* scandium aluminate (R-3c, no. 167), O interstitial, at the chemical potential limit most favorable to the defect: ML-r2SCAN with HSE06 band edges (remark: further charges may be stable) formation energy (charge +1, Fermi level at VBM) 2.83 eV
* silicon(110) covered by ZrBi: ML-r2SCAN with HSE06 band edges (remark: this method failed a lab check) barrier height ΦBp 0.80 eV
* SrLuAlO4 (I4mm): ML-r2SCAN+rVV10 magnetic moment 0.000 Bohr magnetons per atom
* ScAgZn (P6_3mc, no. 186): ML-DFT-r2SCAN elastic stiffness C11 157 GPa
* KRb3Se2 (Pmc21): ML-r2SCAN+rVV10 shifted to the HSE06 gap birefringence at 589 nm 0.0114
* RbMg4Bi2As (P4/mmm): ML-DFT-r2SCAN largest phonon DOS gap 22 cm-1
* Sr2CaTe3 (P-3m1, no. 164): ML-r2SCAN+rVV10 maximum phonon frequency 209 cm-1
* VHf2Si (P63/mmc): ML-DFT-r2SCAN worst-axis ρ0λ 33.1 ×10⁻¹⁶ Ω m²